# Values estimated by a neural network for known or invented materials

β-AlIn0.25Ga0.75O3/β-Al1.5In0.25Ga0.25O3 on β-AlIn0.5Ga0.5O3(001) by an ML model of a dielectric-dependent hybrid + spin-orbit coupling (remark: this method failed a lab check) → valence band offset ΔEv (positive if lower in β-Al₁.₅In₀.₂₅Ga₀.₂₅O₃) 0.17 eV
CaZrGeO5 (space group P-1), Sb on Ge's site, in the growth that favours it most by ML-r2SCAN with HSE06 band edges (remark: further charges may be stable) → formation energy for EF in the middle of the band gap 0.75 eV
Ca2N on AlN(0001) by ML-r²SCAN → specific interfacial energy 1.28 J m⁻²
F₆NbNi (space group P3m1, No. 156) by ML-r²SCAN → effective mass of holes 24.1 m₀